Q: What does ML-r2SCAN give for Cd5(VO4)3I [P63/m]?
A: The shear modulus μ is 28 GPa.

Q: What does ML-r2SCAN+rVV10 give for Cs7Si4Te4Se4 [C2/m]?
A: The shear modulus μ is 6 GPa.

Task: estimate the ML-r2SCAN result for Si2BAs [I2_12_12_1].
Answer: shear modulus μ 95 GPa

Q: What does ML-r2SCAN give for Co6GeSi [P-6m2]?
A: The shear modulus μ is 70 GPa.

Q: What does ML-r2SCAN give for Ta16Nb20Ir3Rh [R3m]?
A: The shear modulus μ is 80 GPa.

Q: What does ML-r2SCAN give for Mg9In14GeS32 [R3m]?
A: The shear modulus μ is 27 GPa.

Q: What does ML-r2SCAN+rVV10 give for Mg3Ti3Al2Se11 [Pnma]?
A: The shear modulus μ is 27 GPa.

Q: What does ML-r2SCAN+rVV10 give for Hg2Cd2ZnS5 [C2]?
A: The shear modulus μ is 18 GPa.

Q: What does ML-r2SCAN give for Mg2MnSb3 [R-3m]?
A: The shear modulus μ is 18 GPa.

Q: What does ML-r2SCAN+U give for NaMg2Fe9P6Ru4O18 [Cc]?
A: The shear modulus μ is 59 GPa.

Task: estimate the ML-r2SCAN result for Ba3Pt2Bi3 [Cmcm].
Answer: shear modulus μ 22 GPa

Task: estimate the ML-r2SCAN result for K3Cu8Te2S4 [C2/m].
Answer: shear modulus μ 18 GPa

Q: What does ML-r2SCAN give for CoNi2Sn2Ge [Ama2]?
A: The shear modulus μ is 65 GPa.

Task: estimate the ML-r2SCAN+rVV10 result for Si7H14O6 [C2].
Answer: shear modulus μ 6 GPa

Task: estimate the ML-r2SCAN+rVV10 result for HgPN2 [P2_1/c].
Answer: shear modulus μ 35 GPa

Q: What does ML-r2SCAN+rVV10 give for K2PdBr2Cl2 [R3m]?
A: The shear modulus μ is 8 GPa.